ML estimates (not first-principles results):

melt-quenched amorphous La0.51Al0.43Ca0.06O0.862N0.406 / ML-r2SCAN meta-GGA (remark: a learned potential made the glass) / low-frequency dielectric constant 20.1
amorphous Al56Si29La15 oxide / ML-r2SCAN meta-GGA (remark: a learned potential made the glass) / low-frequency dielectric constant 9.3